Properties predicted by machine learning for real and hypothetical materials (not first-principles results):

[ML-r2SCAN] LaZn3 in R-3m: ε″(633 nm) = 23.5
[ML-r2SCAN] YMg4Pt in Pmma: ε″(633 nm) = 17.7
[ML-r2SCAN] Y3AgNi2Zn2Sn in Amm2: ε″(633 nm) = 20.4
[ML-r2SCAN] TaRh6Pt5 in Cmmm: ε″(633 nm) = 29.2
[ML-r2SCAN] NbNi2Pd in P4/mmm: ε″(633 nm) = 40.0
[ML-r2SCAN] Sr5Y5Ag2GePd5 in R-3: ε″(633 nm) = 12.1
[ML-r2SCAN] Nd2BiC2 in I4/mmm: ε″(633 nm) = 8.1
[ML-r2SCAN] Ba2Al3Co in Pmm2: ε″(633 nm) = 12.8
[ML-r2SCAN] Zr4IrNi in Cmmm: ε″(633 nm) = 26.9
[ML-r2SCAN] Hf6MoAl in I4/mmm: ε″(633 nm) = 22.3
[ML-r2SCAN] Sr5InSi2 in I4/mcm: ε″(633 nm) = 13.5
[ML-r2SCAN] Ca2PtCr in Amm2: ε″(633 nm) = 14.0
[ML-r2SCAN] Sc3Mn4Al in P4/mmm: ε″(633 nm) = 15.0
[ML-r2SCAN] FeCrInSn in R32: ε″(633 nm) = 23.5
[ML-r2SCAN] Ba4Au3Sn in Pmm2: ε″(633 nm) = 9.5
[ML-r2SCAN] FeNi2Rh5 in C2/c: ε″(633 nm) = 34.1
[ML-r2SCAN] CrTi4Pd3 in I4/mmm: ε″(633 nm) = 21.0
[ML-r2SCAN] Mg2Co2Ga in P4/mbm: ε″(633 nm) = 25.3
[ML-r2SCAN] Zr2MnOs in P4/mmm: ε″(633 nm) = 21.6
[ML-r²SCAN+rVV10] In2AgSe in Cmcm: ε″(633 nm) = 20.4
[ML-r2SCAN] MnPdGa in I4mm: ε″(633 nm) = 12.1
[ML-r2SCAN] Y5Mg4Ga in P4/mmm: ε″(633 nm) = 18.5
[ML-r2SCAN] Fe2Ge3Pd3S8 in I41/amd: ε″(633 nm) = 13.3
[ML-r2SCAN] Y9Sc3Tc4W6O2 in C222: ε″(633 nm) = 21.7
[ML-r2SCAN] Hf2Pt9Ag in P4/mmm: ε″(633 nm) = 35.2
[ML-r²SCAN+rVV10] AgHfSi3 in Cmc21: ε″(633 nm) = 26.3
[ML-r2SCAN] MnB2 in P63/mmc: ε″(633 nm) = 18.1
[ML-r2SCAN] Nb5N6 in P63/mcm: ε″(633 nm) = 22.4
[ML-r2SCAN] CeRu3B2 in P6/mmm: ε″(633 nm) = 22.4
[ML-r²SCAN+rVV10] Ba2InC5 in I4/mmm: ε″(633 nm) = 3.4
[ML-r2SCAN] SrCuTl4 in Cmcm: ε″(633 nm) = 16.7
[ML-r2SCAN] InGa3Sn5P18 in P4/nbm: ε″(633 nm) = 13.4